Estimates from a network trained on simulations for known or invented materials

With ML-r2SCAN, we obtain for Co2Nb5Ti in P-1 a density of states at the Fermi energy of 0.89 per eV per atom. Calculations on CaTlY in Pnma with ML-r2SCAN yield a density of states at the Fermi energy of 0.104 per eV per atom. With ML-r2SCAN, we obtain for MnNi4Pt3 in I4/mmm a density of states at the Fermi energy of 0.81 per eV per atom. With ML-r2SCAN, we obtain for Al3Pt2Zn in Pmc21 a density of states at the Fermi energy of 0.195 per eV per atom.